amorphous SiZrON (40.7 at.% Si, 1.7 at.% Zr, 2.9 at.% O and 54.7 at.% N) by ML-r²SCAN+rVV10 (remark: a learned potential made the glass) -> dens. 3.16 g/cm^3
Ca₂ZrCoBi₆O₁₆ (space group C2/m) by ML-DFT (r2SCAN) -> formation energy -1.79 eV atom⁻¹
InGaAs₂/a-Ho₂O₃ interface by ML-r²SCAN with hybrid band edges (remark: a learned potential made the glass; this method failed a lab check; 4f levels left out) -> conduction band step from InGaAs₂ to Ho₂O₃ 2.44 eV
K₂GeF₇ (space group C2/c), (100) slab by ML-r²SCAN+rVV10 -> surface energy per unit area 0.27 J m⁻²
Sc₅CN₄ (space group I4/m) by ML-r²SCAN+rVV10 -> incompressibility 201 GPa
ZnCoCr4O8 (space group F-43m) by ML-r²SCAN+U (remark: without LO-TO splitting) -> top zone-centre optical mode 680 1/cm
SiGe (90.625% Ge)/In₀.₅Al₀.₅As₀.₅P₀.₅, pseudomorphic on GaAs(001) by ML-HSE06+SOC (remark: this method failed a lab check) -> conduction band step from Si₀.₀₉₃₇₅Ge₀.₉₀₆₂₅ to In₀.₅Al₀.₅As₀.₅P₀.₅ 0.20 eV
Rb₄Na₆Cu₅Si₅O₂₀ (space group P2₁/c), (101̄) slab by ML-r²SCAN+U+rVV10 -> surface energy per unit area 0.69 J m⁻²
KCu₂MnBr₆ (space group P1) by ML-hybrid DFT (HSE06) -> estimated electronic band gap 0.50 eV
Sr11MgV24O72 (space group Pm), Mo on V's site by ML-hybrid DFT (HSE06) (remark: further charges may be stable) -> ε(+/0) − Ev 3.20 eV
Sc₄TeS₂ (space group Cmcm), (100) slab by ML-DFT (PBEsol) -> surface energy per unit area 1.09 J m⁻²
Ca₂Te₃O₈ (space group C2/c), neutral O-site vacancy, O-rich conditions by ML-DFT (r2SCAN) -> defect formation enthalpy ΔHf 2.88 eV
Sc2Ir5Si (space group I4mm) by ML-DFT (r2SCAN) -> incompressibility 239 GPa
TiMnB₄ (space group P6/mmm) by ML-DFT (r2SCAN) -> modulus of rigidity (G) 212 GPa
amorphous Fe-B-Co (33 at.% B and 26 at.% Co, balance Fe) by ML-DFT (r2SCAN) (remark: a learned potential made the glass) -> dens. 7.42 g/cm^3
RbSmO₂(101̄4) on top of hexagonal MoS₂(0001) by ML-r²SCAN+rVV10 (remark: this method failed a lab check) -> work of separation (WoS) 0.40 J m⁻²
Ca4Mn2Ga2HgS8 (space group P3m1), Ga on Hg's site by ML-hybrid DFT (HSE06) (remark: further charges may be stable) -> ε(+/0) − Ev 1.07 eV
LiSrPO₄ (lithium strontium orthophosphate) (space group Pnma), (011) slab by ML-r²SCAN+U -> surface energy per unit area 0.75 J m⁻²
YMoF6 (space group P312) by ML-r²SCAN+U -> average electron effective mass 2.17 m_e
Cs₃Yb(SO₄)₃ (space group Pna2₁), P-on-S substitution by ML-DD-RSH-CAM (remark: further charges may be stable) -> ε(0/-) − Ev 4.01 eV
Si₂N₂O(110)/rhombohedral MoS₂(0001) by ML-r²SCAN+rVV10 with HSE06 band edges -> valence band step from MoS₂ to Si₂N₂O -1.22 eV
crystalline Nb3Au on amorphous ZrO2 by ML-DFT (r2SCAN) (remark: a learned potential made the glass; this method failed a lab check) -> WF_eff 3.78 eV
Tl₂BaHfSe₄ (space group I4̄2m) by ML-HSEsol -> clamped-ion dielectric permittivity ε(∞) 6.40
Ni2CrO5 (space group Pnnm), (101) surface by ML-DFT (r2SCAN) -> surface energy per unit area 0.68 J m⁻²